Properties predicted by machine learning (not simulated directly).

ML-DFT-r2SCAN run on Ca2Sc15Si25Pt33 (P-3m1) finished: N(E_F) = 0.254 per eV per atom
ML-DFT-r2SCAN run on LaMg2Al12NiAg6 (P-3m1) finished: N(E_F) = 0.289 per eV per atom
ML-DFT-r2SCAN run on ZrFe7Co3Si (P4/mmm) finished: N(E_F) = 0.506 per eV per atom
ML-DFT-r2SCAN run on Ni3Ag5 (Cmmm) finished: N(E_F) = 0.600 per eV per atom